Output of a DFT surrogate:

Mo (110)/BaWO4 (101) interface / ML-r²SCAN+rVV10 with HSE06 band edges / electron barrier: 1.59 eV
Pd(001) on LiTaO3(10−10) (lithium niobate structure) / ML-r²SCAN+rVV10 with HSE06 band edges / electron barrier: 2.06 eV
Ru (0001)/LiYF4 (101) interface / ML-r²SCAN+rVV10 with HSE06 band edges / electron barrier: 4.27 eV
NiAl(110) on Ca-ended CaZrO3(010) (orthorhombic perovskite structure) / ML-r²SCAN+rVV10 with HSE06 band edges / electron barrier: 1.55 eV
Sr (001)/α-cristobalite-type SiO2 (101) interface / ML-r²SCAN+rVV10 with HSE06 band edges / electron barrier: 1.75 eV
Pb(001) on Mg2SiO4(100) (olivine structure) / ML-r²SCAN+rVV10 with HSE06 band edges / electron barrier: 3.59 eV
K (110)/LaOCl (001) interface / ML-r²SCAN+rVV10 with HSE06 band edges / electron barrier: 0.33 eV
Ru (0001)/B2O3 (01−11) interface / ML-r²SCAN+rVV10 with HSE06 band edges / electron barrier: 3.37 eV
Al3Sc (111)/YAlO3 (100) interface / ML-r²SCAN+rVV10 with HSE06 band edges / electron barrier: 2.81 eV
CuAu (101)/YTaO4 (010) interface / ML-r²SCAN+rVV10 with HSE06 band edges / electron barrier: 1.46 eV
CoAl(110) on Si3N4(10−10) (β-silicon nitride structure) / ML-r²SCAN+rVV10 with HSE06 band edges / electron barrier: 3.51 eV
CoAl (110)/Li-terminated LiAlO2 (101) interface / ML-r²SCAN+rVV10 with HSE06 band edges / electron barrier: 2.64 eV